Estimates for ideal, clean interfaces

Formula & Theory & Work of separation [J/m²] \\
\hline
Ca(110) on Cu(111) & surrogate r2SCAN+rVV10 & 2.05 \\